Estimates for ideal, clean interfaces

Task: estimate the surrogate r2SCAN+rVV10 result for a cubic lanthanum antimonide (100)/hexagonal Ti2InN(10-10) junction.
Answer: work of separation (WoS) 1.13 J/m2

Q: What does surrogate r2SCAN+rVV10 give for Pm-3m TaIr3(111) on Pm-3m SrHg(111)?
A: The work of separation (WoS) is 2.59 J/m2.

Q: What does surrogate r2SCAN+rVV10 give for a tungsten(110) (Pm-3n)/hexagonal titanium(0001) junction?
A: The work of separation (WoS) is 5.63 J/m2.

Task: estimate the surrogate r2SCAN+rVV10 result for a hexagonal Ta2AlC(0001)/monoclinic Nb6C5(11-1) junction.
Answer: work of separation (WoS) 4.24 J/m2

Task: estimate the surrogate r2SCAN+rVV10 result for a tetragonal iridium oxide (110)/cubic niobium nitride (100) junction.
Answer: work of separation (WoS) 3.66 J/m2

Q: What does surrogate r2SCAN+rVV10 give for a cubic FeNi3(111)/orthorhombic magnesium niobate (100) junction (remark: this method failed a lab check: work of separation)?
A: The work of separation (WoS) is 0.81 J/m2.

Task: estimate the surrogate r2SCAN+rVV10 result for Fd-3m LaRh2(110) on Fm-3m HfB12(110).
Answer: work of separation (WoS) 4.64 J/m2

Q: What does surrogate r2SCAN+rVV10 give for P-3m1 Er2O2Se(0001) on Cmcm BaCu4S3(010)?
A: The work of separation (WoS) is 0.47 J/m2.

Task: estimate the surrogate r2SCAN+rVV10 result for Pm-3m BaZrO3(100) on C2/c Ba2ZnO3(001).
Answer: work of separation (WoS) 1.65 J/m2

Task: estimate the surrogate r2SCAN+rVV10 result for a rhombohedral NaRhO2(10-14)/tetragonal hafnium silicate (110) junction.
Answer: work of separation (WoS) 1.1 J/m2

Q: What does surrogate r2SCAN+rVV10 give for a cubic cesium fluoride (110)/tetragonal copper gallium telluride (110) junction?
A: The work of separation (WoS) is 0.63 J/m2.

Q: What does surrogate r2SCAN+rVV10 give for a cubic gold(110)/silica(001) (P4_12_12) junction (remark: this method failed a lab check: work of separation)?
A: The work of separation (WoS) is 1.17 J/m2.